A fitted model's guesses (not first-principles results)

| formula | method | remark | result |
|---|---|---|---|
| LaScO3/PbTi0.75Hf0.25O3 heterostructure on a (001) SrTiO3 substrate | an ML model of a dielectric-dependent hybrid with spin–orbit coupling | this method failed a lab check | conduction-band edge of PbHf0.25Ti0.75O3 above that of LaScO3 -2.83 eV |
| β-Ga1.75In0.25O3/β-In0.5Al1.5O3 heterostructure on a (001) β-Al0.75In0.25GaO3 substrate | an ML model of a dielectric-dependent hybrid with spin–orbit coupling | this method failed a lab check | conduction-band edge of β-Al1.5In0.5O3 above that of β-In0.25Ga1.75O3 0.96 eV |
| AgNbO3/CaZrO3 heterostructure on a (001) LaGaO3 substrate | an ML model of a dielectric-dependent hybrid with spin–orbit coupling | this method failed a lab check | conduction-band edge of CaZrO3 above that of AgNbO3 2.81 eV |
| SrSnO3/BaTi0.75Hf0.25O3 heterostructure on a (001) Ba0.5Pb0.5ZrO3 substrate | an ML model of a dielectric-dependent hybrid with spin–orbit coupling | this method failed a lab check | conduction-band edge of BaHf0.25Ti0.75O3 above that of SrSnO3 0.02 eV |
| β-Ga1.25Al0.75O3/β-Ga0.75Al1.25O3 heterostructure on a (010) β-Al1.5In0.5O3 substrate | an ML model of a dielectric-dependent hybrid with spin–orbit coupling | this method failed a lab check | conduction-band edge of β-Al1.25Ga0.75O3 above that of β-Al0.75Ga1.25O3 0.52 eV |
| SrZrO3/LaIn0.5Ga0.5O3 heterostructure on a (001) NaNbO3 substrate | an ML model of a dielectric-dependent hybrid with spin–orbit coupling | this method failed a lab check | conduction-band edge of LaGa0.5In0.5O3 above that of SrZrO3 0.06 eV |
| BaSnO3/NaSb0.75Ta0.25O3 heterostructure on a (001) LaGaO3 substrate | an ML model of a dielectric-dependent hybrid with spin–orbit coupling | this method failed a lab check | conduction-band edge of NaTa0.25Sb0.75O3 above that of BaSnO3 0.42 eV |
| SrSn0.75Ge0.25O3/PbZr0.25Ti0.75O3 on GdScO3(001) | an ML model of a dielectric-dependent hybrid with spin–orbit coupling | this method failed a lab check | conduction-band edge of PbZr0.25Ti0.75O3 above that of SrSn0.75Ge0.25O3 -0.05 eV |
| PbZr0.25Sn0.75O3/PbZr0.5Hf0.5O3 on SrSnO3(001) | an ML model of a dielectric-dependent hybrid with spin–orbit coupling | this method failed a lab check | conduction-band edge of PbZr0.5Hf0.5O3 above that of PbZr0.25Sn0.75O3 0.05 eV |
| β-Ga1.5Al0.5O3/β-Ga0.75Al1.25O3 heterostructure on a (010) β-Al0.5In0.25Ga1.25O3 substrate | an ML model of a dielectric-dependent hybrid with spin–orbit coupling | this method failed a lab check | conduction-band edge of β-Al1.25Ga0.75O3 above that of β-Al0.5Ga1.5O3 0.80 eV |
| β-In2O3/β-Al0.25In0.25Ga1.5O3 heterostructure on a (010) β-Al0.25Ga1.75O3 substrate | an ML model of a dielectric-dependent hybrid with spin–orbit coupling | this method failed a lab check | conduction-band edge of β-Al0.25In0.25Ga1.5O3 above that of β-In2O3 1.50 eV |
| Ag0.5K0.5NbO3/La0.5Y0.5Al0.25Sc0.75O3 heterostructure on a (001) NdGaO3 substrate | an ML model of a dielectric-dependent hybrid with spin–orbit coupling | this method failed a lab check | conduction-band edge of La0.5Y0.5Al0.25Sc0.75O3 above that of K0.5Ag0.5NbO3 3.42 eV |
| BaTi0.5Zr0.5O3/LaLu0.25Al0.75O3 heterostructure on a (001) Ba0.5Ca0.5Hf0.5Ti0.5O3 substrate | an ML model of a dielectric-dependent hybrid with spin–orbit coupling | this method failed a lab check | conduction-band edge of LaAl0.75Lu0.25O3 above that of BaZr0.5Ti0.5O3 2.21 eV |
| Ca0.5Pb0.5Zr0.25Hf0.75O3/La0.5Bi0.5Sc0.5Lu0.5O3 heterostructure on a (001) BaZrO3 substrate | an ML model of a dielectric-dependent hybrid with spin–orbit coupling | this method failed a lab check | conduction-band edge of La0.5Bi0.5Sc0.5Lu0.5O3 above that of Ca0.5Pb0.5Zr0.25Hf0.75O3 -0.70 eV |
| YInO3/NaSbO3 on YScO3(001) | an ML model of a dielectric-dependent hybrid with spin–orbit coupling | this method failed a lab check | conduction-band edge of NaSbO3 above that of YInO3 -2.65 eV |
| PbGeO3/PbTi0.75Sn0.25O3 heterostructure on a (001) SrTiO3 substrate | an ML model of a dielectric-dependent hybrid with spin–orbit coupling | this method failed a lab check | conduction-band edge of PbSn0.25Ti0.75O3 above that of PbGeO3 1.86 eV |
| β-AlGa0.5In0.5O3/β-In0.5Al1.5O3 heterostructure on a (−201) β-Al0.5Ga1.5O3 substrate | an ML model of a dielectric-dependent hybrid with spin–orbit coupling | this method failed a lab check | conduction-band edge of β-Al1.5In0.5O3 above that of β-AlIn0.5Ga0.5O3 0.73 eV |
| SrHfO3/K0.5Ag0.5TaO3 on KTaO3(001) | an ML model of a dielectric-dependent hybrid with spin–orbit coupling | this method failed a lab check | conduction-band edge of K0.5Ag0.5TaO3 above that of SrHfO3 -2.22 eV |
| PbHfO3/BiInO3 heterostructure on a (001) PbZr0.75Sn0.25O3 substrate | an ML model of a dielectric-dependent hybrid with spin–orbit coupling | this method failed a lab check | conduction-band edge of BiInO3 above that of PbHfO3 -0.07 eV |
| YScO3/CaSnO3 heterostructure on a (001) SrHf0.25Ge0.75O3 substrate | an ML model of a dielectric-dependent hybrid with spin–orbit coupling | this method failed a lab check | conduction-band edge of CaSnO3 above that of YScO3 -2.52 eV |
| β-Ga1.5Al0.5O3/β-Al1.25In0.25Ga0.5O3 heterostructure on a (001) β-In0.5Ga1.5O3 substrate | an ML model of a dielectric-dependent hybrid with spin–orbit coupling | this method failed a lab check | conduction-band edge of β-Al1.25In0.25Ga0.5O3 above that of β-Al0.5Ga1.5O3 0.31 eV |
| Pb0.5Ba0.5HfO3/Y0.5La0.5ScO3 heterostructure on a (001) Ba0.5Sr0.5HfO3 substrate | an ML model of a dielectric-dependent hybrid with spin–orbit coupling | this method failed a lab check | conduction-band edge of La0.5Y0.5ScO3 above that of Ba0.5Pb0.5HfO3 1.38 eV |
| β-Al0.25In0.25Ga1.5O3/β-Ga0.75Al1.25O3 heterostructure on a (−201) β-Al0.5Ga1.5O3 substrate | an ML model of a dielectric-dependent hybrid with spin–orbit coupling | this method failed a lab check | conduction-band edge of β-Al1.25Ga0.75O3 above that of β-Al0.25In0.25Ga1.5O3 0.97 eV |
| BaZrO3/KTaO3 heterostructure on a (001) LaInO3 substrate | an ML model of a dielectric-dependent hybrid with spin–orbit coupling | this method failed a lab check | conduction-band edge of KTaO3 above that of BaZrO3 -1.43 eV |
| β-Al0.5In0.25Ga1.25O3/β-Ga1.5In0.5O3 heterostructure on a (010) β-Ga2O3 substrate | an ML model of a dielectric-dependent hybrid with spin–orbit coupling | this method failed a lab check | conduction-band edge of β-In0.5Ga1.5O3 above that of β-Al0.5In0.25Ga1.25O3 -0.72 eV |
| β-Al0.75In0.5Ga0.75O3/β-Al1.5Ga0.5O3 on β-Al0.75In0.25GaO3(001) | an ML model of a dielectric-dependent hybrid with spin–orbit coupling | this method failed a lab check | conduction-band edge of β-Al1.5Ga0.5O3 above that of β-Al0.75In0.5Ga0.75O3 1.21 eV |
| BaSnO3/AgTaO3 on PrScO3(001) | an ML model of a dielectric-dependent hybrid with spin–orbit coupling | this method failed a lab check | conduction-band edge of AgTaO3 above that of BaSnO3 0.71 eV |
| β-Ga1.75In0.25O3/β-Al1.25In0.5Ga0.25O3 heterostructure on a (001) β-Al0.25In0.5Ga1.25O3 substrate | an ML model of a dielectric-dependent hybrid with spin–orbit coupling | this method failed a lab check | conduction-band edge of β-Al1.25In0.5Ga0.25O3 above that of β-In0.25Ga1.75O3 0.60 eV |
| NaNbO3/PbGe0.5Zr0.5O3 heterostructure on a (001) La0.5Y0.5ScO3 substrate | an ML model of a dielectric-dependent hybrid with spin–orbit coupling | this method failed a lab check | conduction-band edge of PbZr0.5Ge0.5O3 above that of NaNbO3 0.75 eV |
| YIn0.75Sc0.25O3/PbTi0.75Hf0.25O3 heterostructure on a (001) SrTiO3 substrate | an ML model of a dielectric-dependent hybrid with spin–orbit coupling | this method failed a lab check | conduction-band edge of PbHf0.25Ti0.75O3 above that of YSc0.25In0.75O3 -2.18 eV |
| PbTi0.25Hf0.75O3/KNbO3 heterostructure on a (001) Ba0.5Pb0.5Sn0.5Ti0.5O3 substrate | an ML model of a dielectric-dependent hybrid with spin–orbit coupling | this method failed a lab check | conduction-band edge of KNbO3 above that of PbHf0.75Ti0.25O3 -1.12 eV |
| BaTiO3/Sr0.5Ca0.5Zr0.5Hf0.5O3 heterostructure on a (001) GdScO3 substrate | an ML model of a dielectric-dependent hybrid with spin–orbit coupling | this method failed a lab check | conduction-band edge of Sr0.5Ca0.5Zr0.5Hf0.5O3 above that of BaTiO3 2.20 eV |